Output of a DFT surrogate for real and hypothetical materials:

Pb(001) on ThO2(110) (fluorite structure) by ML-r2SCAN+rVV10 with HSE06 band edges => electron Schottky barrier 3.17 eV
Si-terminated La2SiO5(010)/Sr(001) interface by ML-r2SCAN+rVV10 with HSE06 band edges => electron Schottky barrier 0.97 eV
TeO2(101)/Sb(0001) interface by ML-r2SCAN+rVV10 with HSE06 band edges => electron Schottky barrier 1.66 eV
Zr-terminated SrZrO3(101)/Cd(0001) interface by ML-r2SCAN+rVV10 with HSE06 band edges => electron Schottky barrier 1.85 eV
Sb2O3(100)/Ir(111) interface by ML-r2SCAN+rVV10 with HSE06 band edges => electron Schottky barrier 1.51 eV
Mo(110) on SnO2(101) (rutile structure) by ML-r2SCAN+rVV10 with HSE06 band edges => electron Schottky barrier -0.31 eV
AlF3(11−20)/CuPd(110) interface by ML-r2SCAN+rVV10 with HSE06 band edges => electron Schottky barrier 1.88 eV
CaCO3(10−14)/NiAl(110) interface by ML-r2SCAN+rVV10 with HSE06 band edges => electron Schottky barrier 3.44 eV
KMgF3(110)/K(110) interface by ML-r2SCAN+rVV10 with HSE06 band edges => electron Schottky barrier 1.70 eV
KCl(110)/Pd(001) interface by ML-r2SCAN+rVV10 with HSE06 band edges => electron Schottky barrier 2.85 eV
BaO-terminated BaZrO3(001)/W(110) interface by ML-r2SCAN+rVV10 with HSE06 band edges => electron Schottky barrier 0.88 eV
BeO(11−20)/Ga(010) interface by ML-r2SCAN+rVV10 with HSE06 band edges => electron Schottky barrier 5.17 eV
Li2O(111)/Re(0001) interface by ML-r2SCAN+rVV10 with HSE06 band edges => electron Schottky barrier 5.10 eV
Si2N2O(010)/Ir(001) interface by ML-r2SCAN+rVV10 with HSE06 band edges => electron Schottky barrier 4.46 eV
Sb(0001) on YVO4(110) (zircon structure) by ML-r2SCAN+rVV10 with HSE06 band edges => electron Schottky barrier 0.42 eV
Na2O(110)/Ni(111) interface by ML-r2SCAN+rVV10 with HSE06 band edges => electron Schottky barrier 0.84 eV